Estimated by a model fitted to DFT

Q: What does ML-predicted r²SCAN+rVV10 give for rhombohedral KNdTe2(10-14)/4H SiC(10-10)?
A: The work of separation is 1.15 J/m².

Task: estimate the ML-predicted r²SCAN+rVV10 result for tetragonal Zr2Si(001)/tetragonal Ta4N5(001).
Answer: work of separation 3.8 J/m²

Q: What does ML-predicted r²SCAN+rVV10 give for tetragonal TaP(001)/orthorhombic MoGe2(001)?
A: The work of separation is 4.97 J/m².

Q: What does ML-predicted r²SCAN+rVV10 give for β-Ta2N(11-2-1)/hexagonal Hf(10-11)?
A: The work of separation is 5.19 J/m².